Properties predicted by machine learning for materials that may not exist.

[ML-r2SCAN+D3] amorphous Ge27Ga19S46Se8 (remark: a learned potential made the glass): formation energy = -0.4 eV/atom
[ML-DFT-r2SCAN] La3Pt on amorphous HfO2 (remark: a learned potential made the glass; this method failed a lab check): effective work function = 3.3 eV
[ML-r2SCAN+rVV10] Ru (0001) deposited on Mo-terminated Mo2B (001) (CuAl2 type) (remark: this method failed a lab check): work of separation = 5.8 J/m²
[ML-r2SCAN with HSE06 band edges] Sr2TmNbO6 [Imm2, No. 44], O interstitial (remark: further charges may be stable; 4f levels left out): transition level above valence band (+1/0) = 1.0 eV
[ML-DFT-r2SCAN] non-crystalline Si0.69Al0.18Ba0.13O1.04N0.49 (remark: a learned potential made the glass): static dielectric constant = 8
[ML-DFT-r2SCAN] (023) Ag2TlP2 surface [Cmcm, No. 63]: work function = 4.4 eV
[ML-DFT-r2SCAN] Ni2MnIr2CuGa2 [P-4m2, No. 115]: plasma frequency = 4.2 eV
[ML-DFT-r2SCAN] ReGa2 [Cmcm]: mean linear thermal expansion at 300 K = 9 ppm/K